# ML estimates for possibly hypothetical materials (not first-principles results)

[ML-r²SCAN] LaAlTeO6 in P312, No. 149, temperature: 300: mean lattice thermal conductivity with one isotope of each element at 300 K by the Boltzmann equation in r2SCAN = 8.6 W/(m K)
[ML-r²SCAN] Ca2CrNbN4 in P2/m, No. 10: mean lattice thermal conductivity with one isotope of each element at 300 K by the Boltzmann equation in r2SCAN = 10.6 W/(m K)